Machine-learning estimates for real and hypothetical materials:

ML-r2SCAN gives the Zn impurity in Ag at T = 500 K a free energy of segregation to grain boundaries of -0.14 eV.

ML-r²SCAN with HSE06's shift gives amorphous Si$_{0.84}$Hf$_{0.16}$O$_2$ (remark: a learned potential made the glass; this method failed a lab check) an estimated Tauc gap of 6.51 eV.

ML-r²SCAN+rVV10 gives Bi$_2$SiO$_5$ (110) deposited on CuRhO$_2$ (10$\bar{1}$4) (remark: this method failed a lab check) a work of separation of 1.41 J/m².

ML-HSE06 gives rhombohedral BaSrPdAl (#160) an estimated band gap of 0.00 eV.

ML-r2SCAN gives HfSiO$_4$ covered by TcSi$_3$ (remark: a learned potential made the glass; this method failed a lab check) an effective work function of 4.35 eV.

ML-r2SCAN gives monoclinic SSi$_3$ (#14) an estimated band gap of 0.65 eV.

ML-r²SCAN+rVV10 predicts that bilayer YLiP2Te6 (remark: this method failed a lab check) has a work of separation of 0.265 J/m².

ML-r²SCAN+rVV10 predicts that rhombohedral MgSc$_2$Ge$_8$Bi$_7$SbTe$_{24}$ (#146) has an estimated band gap of 0.93 eV.

ML-r²SCAN+rVV10 predicts that triclinic C$_{12}$H$_{23}$NO$_6$ (#1) has a bulk modulus of 14.7 GPa.

ML-r2SCAN predicts that monoclinic Nb$_2$O$_2$(S$_2$O$_5$)(SO$_3$)$_2$ (#7) has an electron effective mass of 4.1 m_e.

ML-r2SCAN predicts that a (02$\bar{2}$1)-oriented surface of rhombohedral Ba$_{15}$SrBe$_6$Ge$_6$O$_{41}$ (#148) has a surface energy of 0.75 J/m2.

ML-r2SCAN predicts that the (101) surface of Ga24TiSi5O48 (P2/m) has an ionization potential of 8.09 eV.

ML-r²SCAN+rVV10 gives a (001)-oriented surface of monoclinic MoB$_2$O$_6$ (#15) an ionization potential of 8.29 eV.

ML-r2SCAN predicts that monoclinic Ba$_3$YB$_9$O$_{18}$ (#5) has an estimated band gap of 5.73 eV.

ML-DD-RSH-CAM gives Rh on Ga's site in GaN (P63mc) (remark: further charges may be stable) a transition level above valence band (0/-1) of 2.84 eV.

an ML model of the study of a defect (r²SCAN, against HSE06's band edges) predicts that Fe on Zr's site in ZrO2 (Pca21) (remark: further charges may be stable) has a defect's formation energy in mid-gap, under the growth that favours it of 0.72 eV.